Estimates, from a fitted model

Table. ML-estimated elastic stiffness constant C12 [GPa].
Cd2.43Fe0.4512Zn0.0188Ca0.12Al1.98Si3O12 = 110
ZrSe2O8 = 60
KLiSN4 = 17.5
AuIn = 78
Nb0.3Ta0.7C0.93 = 137
Hg2Mn2O7 = 68
HoNi2Ir2N = 163
Cd2Ge = 38.1
ZrO5 = 37.6
KBiF4 = 30.6
VGaO4 = 93
KCsBr2 = 6.6
Ti0.768Sc0.192V0.21Cr1.83 = 116
ZnMn2EuSi3 = 39.9
Mg3Se2Cl2 = 30.1
TiHfLa2O7 = 116
Ga2Ta3Zr = 127
As5GeB2 = 44.7
SnN2O7 = 17.3
Cr0.9Fe0.1CoNi (#225) = 152
O2Sn0.04Ti0.96 = 167
Fm-3m Ag0.99Au0.01 = 92
NaBr0.8I0.2 = 10.8
TmAl2Pd2C = 104